Estimates, from a fitted model

For each compound: ML-estimated band gap energy [electron-volts]; ML-estimated elastic modulus [GPa]; ML-estimated coefficient of linear thermal expansion [10⁻⁶/K]; ML-estimated volume per atom [Å³ per atom]
Co₁.₆Ba₀.₄O₃ = 0.99, 136, 10.0, 11.6
BeP1.95As0.05N4 = 5.21, 301, 4.8, 9.7
Cs₂VAgCl₆ = 2.35, 26.1, 26.0, 28
Cu₂ZnSn₀.₅₃Ge₀.₄₇S₄ (I4̄, no. 82) = 1.73, 84, 9.6, 19.4
Na2S4.8O0.2 (Pnma) = 2.37, 22.1, 28.9, 24
BaNiIClO (Pnma, no. 62) = 2.38, 39.8, 19.9, 24
La₁.₉₉Sr₀.₀₁O₂Se = 3.75, 127, 10.8, 20
NaAl(SeO₃)₂ = 5.68, 88, 20.8, 12.6